Neural-network predictions (not first-principles results)

Calculations on a (001)-oriented orthorhombic SeBr2 surface (space group Pnma, No. 62) with ML-r²SCAN+rVV10 yield an ionization potential (IP) of 6.3 eV.